Machine-learning estimates, not calculations

TiSi-terminated Mn5Si3-structured Ti₅Si₃(0001)–La(111) interface by ML-r2SCAN+rVV10 (remark: this method has passed no lab check, and failed one on pairs that react) => work of separation 2.59 J/m2
R-3m Ba3Nb2O8(01-12) on Pmn21 Cu2CdSiS4(010) by ML-r2SCAN+rVV10 => work of separation 0.63 J/m2